Estimates from a network trained on simulations for known or invented materials.

Ac₄CrTe₂Se in P2/m was studied in ML-r²SCAN+rVV10, where its reflectance (550 nm) equals 25.5 %.
Sc₄Ni₃Zn in P4/mmm was studied in ML-r2SCAN, where its interband ε2 (3 eV) equals 11.7.
Within ML-r2SCAN, As₅CoGa₂ in Pbam is found to have a states at the Fermi level of 0.164 per eV per atom.
Within ML-r²SCAN+rVV10, C₈H₄Br₆ in C2/c is found to have a predicted least direct gap slope with log volume of 0.70 eV.